We used a machine-learned model to estimate what the named method would give for every value below; these are not calculations or measurements. Some random noise has been added.

ML-r2SCAN energy of segregation (dopant at the optimal interface site minus dopant in the semiconductor) for Zn occupying one Si site at the Al/Si(001) interface (remark: an idealized interface): -0.99 eV.
System: the B_Si substitutional defect in the interfacial region of Rh2Si (Co2Si type)/Si(111) (remark: an idealized interface); functional: ML-r2SCAN; segregation energy (best interface site versus semiconductor bulk, negative values favour pile-up): -0.7 eV.
Applied to BeAu on Si(111) with the Sb_Si substitutional defect at the interface (remark: an idealized interface), ML-r2SCAN gives the dopant segregation energy (best interface site relative to the semiconductor interior, negative if the interface is preferred) as -0.78 eV.
For CaGe on Si(110) with substitutional Mg at the interface (remark: an idealized interface), the solute segregation energy (energy with the dopant at its preferred interface site less that with it in the semiconductor) at the ML-r2SCAN level of theory is about -2.4 eV.
In the ML-r2SCAN description of the BaSi/Si(001) interface with a single Ru interstitial (remark: an idealized interface), the best-site segregation energy (interface minus semiconductor interior) is -0.9 eV.
For a system consisting of the Y (hcp)/Si(001) heterointerface hosting In substituting for Si (remark: an idealized interface), the ML-r2SCAN segregation energy is -1.96 eV.
In the case of the Mo/Si(110) heterointerface hosting one In atom in place of a host Si atom (remark: an idealized interface), the bulk-to-interface transfer energy (dopant energy at the best interface site minus that in the semiconductor) from ML-r2SCAN is about -1.3 eV.
